Predictions of a model fitted to DFT for possibly hypothetical materials:

When the (11-1) surface of Ir2VO7 (C2/c) is calculated with ML-r2SCAN+rVV10, the electron work function is 6.5 eV.
We ran ML-HSE06 hybrid DFT on orthorhombic Np2Rb2O7 (Imma) and found that its electronic contribution to the dielectric constant is 3.7.
When amorphous Si-Sb-Y (28 at.% Sb and 6 at.% Y, balance Si) is calculated with ML-r2SCAN+rVV10 (remark: a learned potential made the glass), the mass per unit volume is 4.3 g/cm3.
We ran ML-GW (G0W0 from r2SCAN) on LiScC (F-43m) and found that its predicted bandgap energy is 1.7 eV.